Task: estimate the ML-r2SCAN result for CaYbMg4AgSn2 (space group P4mm, #99).
Answer: interband ε2 at 1.5 eV 19

Q: What does ML-r2SCAN give for Sc10Ge4O3 (space group I4/mmm, #139)?
A: The interband ε2 at 1.5 eV is 12.

Task: estimate the ML-r2SCAN result for Sc2WB6 (space group R-3m, #166).
Answer: interband ε2 at 1.5 eV 23

Task: estimate the ML-r2SCAN result for Pt4GaZn3 (space group R3, #146).
Answer: interband ε2 at 1.5 eV 23

Task: estimate the ML-r2SCAN result for Ti2InFeAu2 (space group C2/c, #15).
Answer: interband ε2 at 1.5 eV 28

Task: estimate the ML-r2SCAN result for Nb5Cr4Mn (space group P4/mmm, #123).
Answer: interband ε2 at 1.5 eV 23

Q: What does ML-r2SCAN give for SrCu2Li (space group R-3m, #166)?
A: The interband ε2 at 1.5 eV is 10.

Q: What does ML-r2SCAN give for Li6Hf3In17Pd3 (space group P-42m, #111)?
A: The interband ε2 at 1.5 eV is 35.